{"formula": "O16Ru7Ti", "sg": "Immm", "case": "Ru_Ti + Ti_Ru antisite pair, charge: 0", "xc": "ML-r2SCAN", "site-exchange energy for two neighboring atoms [eV]": -0.20}
{"formula": "C4TaTi3", "sg": "Pm-3m", "case": "Ta_Ti + Ti_Ta antisite pair, charge: 0", "xc": "ML-r2SCAN", "site-exchange energy for two neighboring atoms [eV]": 0.03}
{"formula": "Ba3PdO", "sg": "C2/c", "case": "Pd and Ba on each other's sites, charge: 0", "xc": "ML-r2SCAN", "site-exchange energy for two neighboring atoms [eV]": 3.32}
{"formula": "Fe3La2Pd3W2", "sg": "R-3m", "case": "Pd_Fe + Fe_Pd antisite pair, charge: 0", "xc": "ML-r2SCAN", "site-exchange energy for two neighboring atoms [eV]": 0.04}
{"formula": "MgCuO2", "sg": "Ima2", "case": "Mg and Cu on each other's sites, charge: 0", "xc": "ML-r2SCAN", "site-exchange energy for two neighboring atoms [eV]": 0.46}
{"formula": "Mn2RhSe4", "sg": "C2/m", "case": "Mn_Se + Se_Mn antisite pair, charge: 0", "xc": "ML-r2SCAN", "site-exchange energy for two neighboring atoms [eV]": 3.15}
{"formula": "LiPt2Tl", "sg": "Fm-3m", "case": "Li_Pt + Pt_Li antisite pair, charge: 0", "xc": "ML-r2SCAN", "site-exchange energy for two neighboring atoms [eV]": 0.60}
{"formula": "Sc2(CN2)3", "sg": "R-3c", "case": "C and N on each other's sites, charge: 0", "xc": "ML-r2SCAN", "site-exchange energy for two neighboring atoms [eV]": 2.91}
{"formula": "C3N6ScTb", "sg": "Pm", "case": "C_Sc + Sc_C antisite pair, charge: 0", "xc": "ML-r2SCAN", "site-exchange energy for two neighboring atoms [eV]": 4.51}
{"formula": "Hg3NbSi7", "sg": "R-3c", "case": "Hg_Si + Si_Hg antisite pair, charge: 0", "xc": "ML-r2SCAN", "site-exchange energy for two neighboring atoms [eV]": 0.90}
{"formula": "HfO8S2", "sg": "P-31c", "case": "Hf_S + S_Hf antisite pair, charge: 0", "xc": "ML-r²SCAN+rVV10", "site-exchange energy for two neighboring atoms [eV]": 4.10}
{"formula": "C4Nb6Pt", "sg": "Cmcm", "case": "C_Pt + Pt_C antisite pair, charge: 0", "xc": "ML-r2SCAN", "site-exchange energy for two neighboring atoms [eV]": 3.03}
{"formula": "Bi3O7Pt", "sg": "C2221", "case": "Bi_Pt + Pt_Bi antisite pair, charge: 0", "xc": "ML-r2SCAN", "site-exchange energy for two neighboring atoms [eV]": 1.13}
{"formula": "Hf4NiV2", "sg": "I4mm", "case": "V–Hf antisite pair, charge: 0", "xc": "ML-r2SCAN", "site-exchange energy for two neighboring atoms [eV]": 0.69}
{"formula": "Au2CsLaSb2", "sg": "P63/mmc", "case": "Au_Cs + Cs_Au antisite pair, charge: 0", "xc": "ML-r2SCAN", "site-exchange energy for two neighboring atoms [eV]": 3.16}
{"formula": "GaTa4W5", "sg": "P4/mmm", "case": "Ga_W + W_Ga antisite pair, charge: 0", "xc": "ML-r2SCAN", "site-exchange energy for two neighboring atoms [eV]": 0.64}
{"formula": "Ag4Sc", "sg": "I4/m", "case": "Ag_Sc + Sc_Ag antisite pair, charge: 0", "xc": "ML-r2SCAN", "site-exchange energy for two neighboring atoms [eV]": 1.39}
{"formula": "P2Ti3Y", "sg": "P2", "case": "Y_Ti + Ti_Y antisite pair, charge: 0", "xc": "ML-r2SCAN", "site-exchange energy for two neighboring atoms [eV]": 1.93}
{"formula": "LiZn3IrO6", "sg": "R-3c", "case": "Zn and Li on each other's sites, charge: 0", "xc": "ML-r2SCAN", "site-exchange energy for two neighboring atoms [eV]": 0.60}
{"formula": "B2Mo3", "sg": "P4/mbm", "case": "B_Mo + Mo_B antisite pair, charge: 0", "xc": "ML-r2SCAN", "site-exchange energy for two neighboring atoms [eV]": 7.15}
{"formula": "S8W21", "sg": "I4/m", "case": "W_S + S_W antisite pair, charge: 0", "xc": "ML-r2SCAN", "site-exchange energy for two neighboring atoms [eV]": 2.90}
{"formula": "stannic sulfide", "sg": "P-3m1", "case": "S_Sn + Sn_S antisite pair, charge: 0", "xc": "ML-r²SCAN+rVV10", "site-exchange energy for two neighboring atoms [eV]": 4.52}
{"formula": "As2BaZn2", "sg": "Pnma", "case": "As_Zn + Zn_As antisite pair, charge: 0", "xc": "ML-r2SCAN", "site-exchange energy for two neighboring atoms [eV]": 3.01}
{"formula": "Li3Be3As2P", "sg": "Cmme", "case": "As and Be on each other's sites, charge: 0", "xc": "ML-r²SCAN+rVV10", "site-exchange energy for two neighboring atoms [eV]": 3.87}